Wherever a method is named below, the value is a machine-learned estimate of what it would give, not a calculation or measurement. Some random noise has been added.

The entry for a single sulfur atom replacing Si at the interface of Zr5Si3 on silicon(111) (remark: an idealized interface) records the surrogate r²SCAN segregation energy per atom (most stable interface position minus a position inside the semiconductor) as -3.3 eV.
In this work, the minimum segregation energy (interface minus semiconductor interior, at the most favourable site) for an extra silver atom between lattice sites in the interfacial region of titanium (hcp)/silicon(001) (remark: an idealized interface) at the surrogate r²SCAN level is -2.57 eV.
Checked the surrogate HSE06 pair binding energy for neutral pair from neutral constituents (positive = bound) for the $\mathrm{P_{Te}}$-$\mathrm{Ni_{i}}$ complex in zinc blende CdTe (F$\bar{4}$3m) and got 1.5 eV.
For the energy of segregation (dopant at the optimal interface site minus dopant in the semiconductor) for the Cl_i defect where Pt3Si meets SiGe(110) (remark: an idealized interface), the surrogate r²SCAN value is -4.0 eV.
In this work, the relaxed separation energy per unit area for an interface holding a sheet density of 6.6e14 sulfur atoms per cm² between silver(111) and tantalum pentoxide (100) (remark: this method failed a lab check: a work of adhesion's change between two substrates) at the surrogate r²SCAN+rVV10 level is 0.3 J/m^2.
Modelling silver(001) on Sr-ended strontium hafnate (010) with 7.5 atoms of carbon per square nanometre trapped beneath the film (remark: not checked against measurements) with surrogate r²SCAN, one finds that the work of separation is 0.6 J/m^2.
Using surrogate HSE06, we find that the complex binding energy for neutral pair from neutral constituents (positive = bound) for the Pt_i–Au_i complex in rutile germanium dioxide is 1.78 eV.
In this work, the overall binding energy for a vacant site bordered by two Sn in substitutional positions in diamond-cubic Ge (Fd-3m) (remark: all defects neutral) at the surrogate HSE06 level is about 1.1 eV.
